Estimates, from a fitted model

# ML-estimated formation enthalpy [eV per atom]; ML-estimated volume per atom [Å³]
CuNpS2, -1.33 19.13
PuSrO3, -3.45 15.48
Rb2Cl6Po (Fm-3m), -1.50 30.5
ThSeO4, -2.62 14.54
UB6, -0.46 9.60
Nb2O7U2, -3.18 12.96
U0.63Zr2.37O6, -3.75 12.00
PbURb4Se2O10, -1.97 19.18
Sn5Th3, -0.62 28.0
ThTi2S6, -1.68 20.8
URbSe3 (Pm-3m), -1.44 30.6